| formula | symmetry | case | functional | remark | result |
|---|---|---|---|---|---|
| Cu3Sn(001)/ZnAl2O4(110) interface | - | - | ML-r2SCAN+rVV10 with HSE06 band edges | this method failed a lab check | barrier height ΦBn 2.46 eV |
| Cu6Al2CrTiO10 | Cm, No. 8 | - | ML-r2SCAN+U+rVV10 | - | electron effective mass 2.49 mₑ |
| indium titanium oxide (InTiO3) | C2/m, No. 12 | - | ML-r2SCAN+U | - | predicted band-gap energy 2.08 eV |
| potassium gold oxide (K3AuO2) | R-3c, No. 167 | - | ML-r2SCAN+rVV10 | - | hole mass 12.4 mₑ |
| silver niobium sulfide (Ag3NbS4) | P-43m, No. 215 | niobium antisite on the silver site | ML-HSE06 hybrid DFT | further charges may be stable | (+/0) donor level above the valence band 0.82 eV |
| yttrium platinum telluride (Y4PtTe3) | Cmmm, No. 65 | (021)-oriented surface | ML-r2SCAN+rVV10 | - | specific surface energy 0.81 J m⁻² |
| Ba3Lu(CO3)F7 | Cmcm | Ba and Lu on each other's sites, charge: 0 | ML-r2SCAN meta-GGA | - | close anti-site pair energy 2.17 eV |
| cesium yttrium cadmium selenide (CsYCdSe3) | Cmcm, No. 63 | cadmium diffusing interstitially, ion charge: 1, path: the easiest | ML-HSE06 on a learned potential's paths | - | migration energy 0.51 eV |
| ordered RbI0.25Br0.75 | Cmmm, No. 65 | - | ML-r2SCAN+rVV10 | without LO-TO splitting | highest phonon wavenumber at q = 0 (without LO–TO splitting) 123 cm⁻¹ |
| Ca6Mg(CO3)7 | R-3, No. 148 | (10-14)-oriented surface | an ML model of the study of adsorption in HSE06 (starting from r2SCAN's structures) | - | DFT-HSE06 adsorption energy of atomic hydrogen 1.32 eV |
| GdCrSeO6 | Pc, No. 7 | - | ML-HSE06 hybrid DFT | - | clamped-ion dielectric permittivity ε(∞) 4.29 |
| RbCdScCl6 | P-31c | - | ML-r2SCAN+rVV10 | - | hole mass 10.7 mₑ |
| copper niobium telluride (Cu3NbTe4) | P-43m, No. 215 | - | ML-r2SCAN+rVV10, quasi-harmonic to first order | - | r2SCAN-calculated average linear thermal expansivity at room temperature 12.3 ppm/K |
| potassium lithium selenide (K8LiSe) | P3m1, No. 156 | - | ML-GGA-PBEsol | - | room-temperature resistivity 7.8 μΩ cm |
| amorphous SiO2/HfO2 with an oxide layer of 75% Y and 25% Ga | - | - | ML-r2SCAN meta-GGA | a learned potential made the glass; this method failed a lab check; the HfO2 is largely crystalline | Vt shift -0.295 V |
| barium bismuth oxide (BaBi2O6) | P-31m, No. 162 | bismuth-site tin | ML-r2SCAN with HSE06 band edges | further charges may be stable | (0/-) acceptor level above the valence band 1.55 eV |
| 30.1Ga2O3·24.8Ta2O5·22.1In2O3·23HfO2 glass | - | - | ML-r2SCAN+rVV10 | a learned potential made the glass | mass density 7.09 g/cm3 |
| ordered Sn0.25Ge0.5Si0.25 | R3m, No. 160 | - | ML-r2SCAN meta-GGA | - | predicted band-gap energy 0.39 eV |
| Cs2LaHfTi2F13 | P21 | - | ML-r2SCAN0 | - | clamped-ion dielectric permittivity ε(∞) 2.24 |
| SbGa2O4F | P32 | - | ML-r2SCAN meta-GGA | - | static k value 12.1 |
| HfIn15SiSnSb16 | R3m, No. 160 | - | ML-HSE06 hybrid DFT | - | predicted band-gap energy 0.00 eV |
| Sc-Pd compound Sc3Pd2 | I4/mmm, No. 139 | (103)-oriented surface | ML-r2SCAN meta-GGA | - | specific surface energy 1.32 J m⁻² |
| bismuth aluminum hafnium oxide (BiAlHf7O18) | P-1, No. 2 | - | ML-r2SCAN meta-GGA | - | B0 196 GPa |
| orthorhombic perovskite-structured LaInO3(010)–Cd(0001) interface | - | - | ML-r2SCAN+rVV10 | this method failed a lab check | work of separation 1.78 J m⁻² |